Approximate values: calculated results with some random noise added.

If approximate DFT-r2SCAN is used for vacancy-assisted diffusion of substitutional W on Ni sites in fcc Ni, the resulting solute-vacancy binding energy (positive when binding is favorable) is about -0.01 eV.
This section concerns Ta migration by the vacancy mechanism in Au (Fm-3m, fcc, on Au's site, paired with a vacancy of Au), whose solute-vacancy binding energy (positive when binding is favorable) in approximate DFT-r2SCAN is about 0.2 eV.
Modelling vacancy-assisted diffusion of substitutional Si on Ir sites in fcc Ir with approximate DFT-r2SCAN, one finds that the solute-vacancy binding energy (positive when binding is favorable) is 0.2 eV.
Approximate DFT-r2SCAN solute-vacancy binding energy (positive when binding is favorable) for vacancy-assisted diffusion of substitutional Re on Ru sites in hcp Ru: 0.08 eV.
Approximate DFT-r2SCAN puts the solute-vacancy binding energy (positive when binding is favorable) for vacancy-assisted diffusion of substitutional Ti on Pt sites in fcc Pt (remark: The lowest form has the vacancy as far from the guest as the definition allows, so they may repel, and be kept together only by the definition) at about 0.01 eV.
Next is vacancy-assisted diffusion of substitutional Cr on Al sites in fcc Al (remark: The lowest form has the vacancy as far from the guest as the definition allows, so they may repel, and be kept together only by the definition), where approximate DFT-r2SCAN puts the solute-vacancy binding energy (positive when binding is favorable) at about 0.1 eV.
[approximate DFT-r2SCAN] The solute-vacancy binding energy (positive when binding is favorable) for vacancy-assisted diffusion of substitutional Cr on Ru sites in hcp Ru is 0.03 eV.
In the case of vacancy-assisted diffusion of substitutional Nb on Rh sites in fcc Rh, the solute-vacancy binding energy (positive when binding is favorable) from approximate DFT-r2SCAN is about -0.09 eV.
According to approximate DFT-r2SCAN, the solute-vacancy binding energy (positive when binding is favorable) for vacancy-assisted diffusion of substitutional Cr on Ag sites in fcc Ag equals about -0.04 eV.
Going by approximate DFT-r2SCAN, the solute-vacancy binding energy (positive when binding is favorable) for vacancy-assisted diffusion of substitutional Ge on Ta sites in bcc Ta should be about 0.46 eV.
Property: solute-vacancy binding energy (positive when binding is favorable); system: Ag migration by the vacancy mechanism in Au (Fm-3m, fcc, on Au's site, paired with a vacancy of Au); approximate DFT-r2SCAN value: about -0.04 eV.
Question: For vacancy-assisted diffusion of substitutional Si on Ir sites in fcc Ir, what is the solute-vacancy binding energy (positive when binding is favorable) in approximate DFT-r2SCAN? Answer: 0.21 eV.
With approximate DFT-r2SCAN, the solute-vacancy binding energy (positive when binding is favorable) for vacancy-assisted diffusion of substitutional Ge on Au sites in fcc Au is 0.1 eV.
Applied to vacancy-assisted diffusion of substitutional Zn on Ta sites in bcc Ta, approximate DFT-r2SCAN gives the solute-vacancy binding energy (positive when binding is favorable) as 0.29 eV.
